Neural-network predictions (not first-principles results)

Crystal	Space group	Functional	Band gap Eg including spin-orbit coupling (r2SCAN) [eV]
Ca2ZrO4	Pbca	ML-r2SCAN + spin-orbit coupling	4.63
monoclinic FH11N18	No. 4	ML-r2SCAN + spin-orbit coupling	4.96
triclinic Cl2PtTe	No. 2	ML-r2SCAN + spin-orbit coupling	1.19
trigonal Br6CaKSc	No. 163	ML-r2SCAN + spin-orbit coupling	3.67
monoclinic As4Bi3LaMg4O20	No. 3	ML-r2SCAN + spin-orbit coupling	3.27
C14H15BrN2O	P-1	ML-r2SCAN + spin-orbit coupling	2.77
triclinic Mg(H2PO4)2·4H2O	No. 2	ML-r2SCAN + spin-orbit coupling	6.43
CsLiSeBr6	P312	ML-r2SCAN + spin-orbit coupling	2.41